{"compound": "amorphous Hf52Si41Ta7 oxide", "method": "ML-r2SCAN with HSE06's shift", "remark": "a learned potential made the glass; this method failed a lab check", "predicted optical band gap (Tauc) [eV]": 5.51}
{"compound": "amorphous Te-Ge-S-Se (25 at.% Ge, 22 at.% S and 18 at.% Se, balance Te)", "method": "ML-r2SCAN with HSE06's shift", "remark": "a learned potential made the glass; this method failed a lab check", "predicted optical band gap (Tauc) [eV]": 1.03}
{"compound": "amorphous Sn-Ga (33 at.% Ga, balance Sn)", "method": "ML-r2SCAN with HSE06's shift", "remark": "a learned potential made the glass; this method failed a lab check", "predicted optical band gap (Tauc) [eV]": 0.51}
{"compound": "amorphous silicon zinc zirconium oxide (Si0.59Zn0.22Zr0.19O1.78)", "method": "ML-r2SCAN with HSE06's shift", "remark": "a learned potential made the glass; this method failed a lab check", "predicted optical band gap (Tauc) [eV]": 5.67}
{"compound": "amorphous niobium zirconium aluminum oxide (Nb0.58Zr0.28Al0.14O2.22)", "method": "ML-r2SCAN with HSE06's shift", "remark": "a learned potential made the glass; this method failed a lab check", "predicted optical band gap (Tauc) [eV]": 4.29}
{"compound": "amorphous Y32Zn25Co23In20 oxide", "method": "ML-r2SCAN with HSE06's shift", "remark": "a learned potential made the glass; this method failed a lab check", "predicted optical band gap (Tauc) [eV]": 3.45}
{"compound": "amorphous aluminum zirconium niobium oxide (Al0.66Zr0.29Nb0.05O1.695)", "method": "ML-r2SCAN with HSE06's shift", "remark": "a learned potential made the glass; this method failed a lab check", "predicted optical band gap (Tauc) [eV]": 4.76}
{"compound": "amorphous Ta-Si-O (cation ratio Ta:Si = 85:15)", "method": "ML-r2SCAN with HSE06's shift", "remark": "a learned potential made the glass; this method failed a lab check", "predicted optical band gap (Tauc) [eV]": 4.77}